Learned estimates of DFT results for materials that may not exist (not first-principles results)

tetragonal Sr3Ca3Y12O22F4 in No. 129 by ML-r2SCAN meta-GGA (remark: without LO-TO splitting) => highest Γ-point phonon frequency 665 1/cm
monoclinic Li3GaTe3P4Se4 in No. 14 by ML-r2SCAN meta-GGA => ion-clamped dielectric constant (r²SCAN) 6.9